Machine-learning estimates, not calculations

## Fd-3m PrPt2(110) on R-3c InF3(01-12)
ML-r2SCAN+rVV10 results
remark: this method failed a lab check: work of separation
work of separation: 2.73 J/m²

## Ti₂O (011̄1) deposited on PtS (101)
ML-r2SCAN+rVV10 results
remark: this method failed a lab check: work of separation
work of separation: 3.07 J/m²

## V₃Si (100) deposited on SnO₂ (110)
ML-r2SCAN+rVV10 results
remark: this method failed a lab check: work of separation
work of separation: 2.91 J/m²

## MoP₂ (010) deposited on Co₂MnSn (110)
ML-r2SCAN+rVV10 results
work of separation: 2.35 J/m²

## CoGe₂ (111) deposited on CrB₄ (101)
ML-r2SCAN+rVV10 results
work of separation: 2.56 J/m²

## MgMoN₂ (101̄0) deposited on Al₄C₃ (0001)
ML-r2SCAN+rVV10 results
work of separation: 1.68 J/m²

## AlGaN₂ (010) [wurtzite (10-10)] deposited on TaBO₄ (110)
ML-r2SCAN+rVV10 results
work of separation: 1.13 J/m²

## Fd-3m YIr2(111) on F-43m CdTe(100)
ML-r2SCAN+rVV10 results
remark: this method failed a lab check: work of separation
work of separation: 2.12 J/m²

## HfSe₃ (101) deposited on Er₂O₂Se (0001)
ML-r2SCAN+rVV10 results
work of separation: 0.46 J/m²

## Pm-3m VRh3(111) on Pm-3m NdZn(111)
ML-r2SCAN+rVV10 results
work of separation: 3.46 J/m²

## Fd-3m Gd2Ti2O7(110) on F-43m BeS(110)
ML-r2SCAN+rVV10 results
work of separation: 1.1 J/m²

## CoAl(110) on NiSi2(110) (fluorite structure)
ML-r2SCAN+rVV10 results
remark: this method has passed no lab check, and failed one on pairs that react
work of separation: 3.55 J/m²